Learned estimates of DFT results for real and hypothetical materials

ErTeF in P4/nmm, No. 129
functional: ML-hybrid DFT (HSE06)
remark: 4f levels left out
estimated VBM–CBM gap: 1.20 eV

ordered AgGa0.5Al0.5Se2(101) surface in I-4, No. 82
functional: ML-DFT (r2SCAN)
surface energy: 0.38 J m-2

Sc2Zr3TiO6 in C2/m
functional: ML-DFT (r2SCAN)
K_0: 192 GPa

TaV2 deposited on InAlP2(001)
functional: ML-DFT (r2SCAN)
interfacial energy: -0.22 J m-2

Cr6C5N in P63/mmc
functional: ML-DFT (r2SCAN)
estimated VBM–CBM gap: 0.00 eV

MgTe4AsAu3Se3 in P2_1/m, No. 11
functional: ML-r²SCAN+rVV10
heat of formation: -0.22 eV/atom

Ca6Mn5Zn4O20 in P-4b2, No. 117
functional: ML-hybrid DFT (HSE06)
estimated VBM–CBM gap: 2.37 eV

amorphous Ba47Ti45Hf8 oxide
functional: ML-r²SCAN with HSE06's shift
remark: a learned potential made the glass; this method failed a lab check
estimated E_g (Tauc): 4.77 eV

LaScPd in P4/nmm, No. 129
functional: ML-DFT (r2SCAN)
estimated VBM–CBM gap: 0.00 eV

NaAlCd3SeO4 in I-42m, No. 121, neutral vacancy on the O sublattice, O-rich conditions
functional: ML-r²SCAN+rVV10
formation energy E_f: 4.05 eV

Sc2WO6 in P4_2/mnm, No. 136, Mg replacing Sc, defect formation energy minimized over growth conditions
functional: ML-r²SCAN with HSE06 band edges
remark: further charges may be stable
formation energy for E_F in the middle of the band gap: 0.30 eV

amorphous SiO2/HfO2 with an oxide layer of 50% In and 50% Ca, at 3.6×10¹⁴ cations/cm²
functional: ML-DFT (r2SCAN)
remark: a learned potential made the glass; this method failed a lab check; the HfO2 is largely crystalline
ΔV_th: -0.581 V